Estimated by a model fitted to DFT

| crystal | theory | remark | work of separation [J/m²] |
|---|---|---|---|
| Fm-3m Cu(110) on Cmcm ScGe(010) | ML-r²SCAN+rVV10 | - | 2.32 |
| TiB2(10-12)/ErAs(100) interface | ML-r²SCAN+rVV10 | - | 2.07 |
| P6/mmm ScB2(11-20) on Pbca PdS2(001) | ML-r²SCAN+rVV10 | this method failed a lab check: work of separation | 2 |
| MgF2(101)/ilmenite-type CaSnO3(0001) interface | ML-r²SCAN+rVV10 | - | 0.7 |
| I4/mmm ZrH2(101) on Fd-3m MgAl2O4(100) | ML-r²SCAN+rVV10 | this method failed a lab check: work of separation | 1.61 |
| Zr(10-11)/tetragonal YSi2(001) interface | ML-r²SCAN+rVV10 | - | 3.63 |
| GaSb(110)/Cu2CdGeTe4(110) interface | ML-r²SCAN+rVV10 | - | 0.74 |
| Nb6C5(11-1)/Ni3Sn4(001) interface | ML-r²SCAN+rVV10 | - | 2.77 |
| Zn(0001)/Nb5B6(010) interface | ML-r²SCAN+rVV10 | - | 3.41 |
| Mo(110) in contact with ReB2(11−20) (rhenium diboride type) | ML-r²SCAN+rVV10 | this method has passed no lab check, and failed one on pairs that react | 5.59 |
| P6222 TaGe2(10-10) on I4/m Nb5Se4(100) | ML-r²SCAN+rVV10 | - | 1.34 |
| TiN(100)/NdSb(100) interface | ML-r²SCAN+rVV10 | - | 0.9 |
| RuB2(110)/V3Sb(110) interface | ML-r²SCAN+rVV10 | - | 5.28 |
| C2/c Cu6Sn5(001) on Fm-3m YB12(110) | ML-r²SCAN+rVV10 | - | 2.33 |
| P63/mmc Mg(10-11) on P-6m2 ZrTe(11-20) | ML-r²SCAN+rVV10 | - | 1.17 |
| Sn(100)/PtP2(110) interface | ML-r²SCAN+rVV10 | this method failed a lab check: work of separation | 1.73 |
| Fm-3m VH2(110) on F-43m CdSe(100) | ML-r²SCAN+rVV10 | this method failed a lab check: work of separation | 1.01 |
| Pnma Cr3C2(001) on Fm-3m Co2FeAl(110) | ML-r²SCAN+rVV10 | - | 4.7 |
| Pm-3m PdCu3(110) on Cmcm KCuO2(110) | ML-r²SCAN+rVV10 | this method failed a lab check: work of separation | 1.31 |
| Pm-3m PrMg(110) on Pm-3m ThRh3(110) | ML-r²SCAN+rVV10 | - | 3.97 |
| hexagonal CdSe(11-20)/BeSe(100) interface | ML-r²SCAN+rVV10 | - | 0.92 |
| I4/mcm Fe2B(101) on P4/nmm ThOTe(001) | ML-r²SCAN+rVV10 | this method failed a lab check: work of separation | 1.05 |
| MgSc2S4(110)/Ca2Ta2O7(110) interface | ML-r²SCAN+rVV10 | - | 0.7 |
| In(101)/Ti3AlN(100) interface | ML-r²SCAN+rVV10 | - | 2.04 |
| V2AlC(0001)/RuAl(111) interface | ML-r²SCAN+rVV10 | - | 5.43 |
| BaI2(001)/NaI(100) interface | ML-r²SCAN+rVV10 | - | 0.25 |
| P63/mmc Hf(0001) on P4/nmm LaOF(100) | ML-r²SCAN+rVV10 | this method failed a lab check: work of separation | 1.43 |
| Tl(0001)/ZnSiO3(100) interface | ML-r²SCAN+rVV10 | this method failed a lab check: work of separation | 0.95 |
| Lu(10-10)/FeRh(100) interface | ML-r²SCAN+rVV10 | - | 4.01 |
| Bi2Te2S(0001)/PbSe(100) interface | ML-r²SCAN+rVV10 | - | 0.32 |
| NbGe2(0001)/tetragonal MoO2(101) interface | ML-r²SCAN+rVV10 | - | 2.12 |
| Fe3O4(100)/FeAs2(101) interface | ML-r²SCAN+rVV10 | this method failed a lab check: work of separation | 1.84 |